Surrogate-model predictions

| crystal | functional | remark | ideal work of separation [J/m2] |
|---|---|---|---|
| Fm-3m YB12(100) on C2/c BiVO4(010) | surrogate r²SCAN+rVV10 | this method failed a lab check: work of separation | 2.27 |
| FeNi$_3$(110) grown on SrMoO$_4$(112) | surrogate r²SCAN+rVV10 | this method failed a lab check: work of separation | 1.24 |
| SnWO$_4$(010) grown on hexagonal GaN(11-20) | surrogate r²SCAN+rVV10 | - | 0.85 |
| I41md TaAs(101) on Fm-3m Th(110) | surrogate r²SCAN+rVV10 | - | 2.89 |
| OsAl$_2$(001) grown on HfSiO$_4$(110) | surrogate r²SCAN+rVV10 | - | 1.31 |
| HfB$_{12}$(110) grown on FeNi(001) | surrogate r²SCAN+rVV10 | - | 5.78 |
| Pb(111) grown on NbP(001) | surrogate r²SCAN+rVV10 | - | 2.55 |
| Fm-3m Pd(110) on Pnnm In4Te3(010) | surrogate r²SCAN+rVV10 | this method failed a lab check: work of separation | 2.07 |
| Cu$_2$GeTe$_3$(121) grown on Ba$_3$P$_2$O$_8$(0001) | surrogate r²SCAN+rVV10 | this method failed a lab check: work of separation | 0.32 |
| Cu$_2$SnTe$_3$(010) grown on RbDyO$_2$(10-14) | surrogate r²SCAN+rVV10 | this method failed a lab check: work of separation | 0.49 |
| Rh(111) on a C49-structured TiSi$_2$(111) substrate | surrogate r²SCAN+rVV10 | this method has passed no lab check, and failed one on pairs that react | 4.7 |
| Ir$_2$P(110) grown on TiC(100) | surrogate r²SCAN+rVV10 | - | 3.23 |
| P-3m1 SrMg2As2(0001) on F-43m AlP(110) | surrogate r²SCAN+rVV10 | - | 0.89 |
| hexagonal NbN(10-12) grown on W$_2$C(101) | surrogate r²SCAN+rVV10 | - | 5.01 |
| hexagonal BN(0001) grown on Ba$_4$As$_2$O(001) | surrogate r²SCAN+rVV10 | - | 0.3 |
| NbB$_2$(0001) grown on KLaTe$_2$(0001) | surrogate r²SCAN+rVV10 | this method failed a lab check: work of separation | 0.5 |